ML estimates for real and hypothetical materials:

1. NaCl-type GdSb(100)/rhombohedral Ge4As2Te7(0001) interface: ML-r²SCAN+rVV10 with HSE06 band edges (remark: this method failed a lab check; 4f levels left out) electron Schottky barrier 0.03 eV
2. a-In4Sb3Te3: ML-r²SCAN with HSE06's shift (remark: a learned potential made the glass; this method failed a lab check) predicted Tauc gap energy ET 0.27 eV
3. Ge0.875Sn0.125/In0.4375Ga0.5625P on Si0.375Ge0.625(001): ML-HSE06 + spin-orbit coupling (remark: this method failed a lab check) CBM of the second layer relative to the first layer 0.28 eV
4. ScPd/AlGaSb2(001): ML-r²SCAN with HSE06 band edges (remark: this method failed a lab check) electron Schottky barrier 0.29 eV
5. face-centered cubic Al(100)/K2NiF4-type Ba2ZrS4(001) interface: ML-r²SCAN+rVV10 with HSE06 band edges (remark: this method failed a lab check) electron Schottky barrier -0.69 eV
6. AuLi3O4 (space group P2_1/c, monoclinic), Li-on-Au antisite: ML-HSE06 (remark: further charges may be stable) charge-state transition level (−/0) referenced to the VBM 1.13 eV
7. Au3GeBi7 (space group P2_1/m, monoclinic): ML-r²SCAN predicted band gap 0.00 eV
8. Zr8O15 (space group Pmm2, orthorhombic): ML-r²SCAN+rVV10 ΔHf -3.65 eV per atom
9. Y3RhSr2As4 (space group Aea2, orthorhombic): ML-r²SCAN ΔHf -1.39 eV per atom
10. fcc copper, dilute limit of Bi doping: ML-r²SCAN ΔH_sol (elemental solute reference) 1.93 eV
11. Pt3Ir4Cu2Al16Sr2 (space group R-3m, rhombohedral), Va_Cu migration, path: the easiest: ML-r²SCAN on a learned potential's paths diffusion energy barrier 2.64 eV
12. Al4Gd2CaSrO11 (space group P-1, triclinic): ML-r²SCAN ε(0) 15.2